Estimated by a model fitted to DFT

## F-43m ZnS(100) on P-421m BaSe3(001)
ML-r2SCAN+rVV10 results
work of separation: 1.16 J/m²

## V(111)/Sr3SnO(100) stack
ML-r2SCAN+rVV10 results
work of separation: 2.15 J/m²

## Pt(100)/Cu3Sn(001) stack
ML-r2SCAN+rVV10 results
work of separation: 3.77 J/m²

## Fd-3m HfMo2(111) on I41/amd Sn(101)
ML-r2SCAN+rVV10 results
work of separation: 3.67 J/m²